# Surrogate-model predictions for real and hypothetical materials

We ran ML-r2SCAN+rVV10 with HSE06 band edges on the H_{i} defect in IrKSe2 [No. 164] (in the growth environment that most promotes this defect) (remark: further charges may be stable) and found that its formation energy with Fermi level in mid gap is 1.95 eV.

When HfZr3P2Se24N6 [C2/c] is calculated with ML-r2SCAN+rVV10, without spin-orbit coupling, over all directions, the mean electron mass is 1.90 electron masses.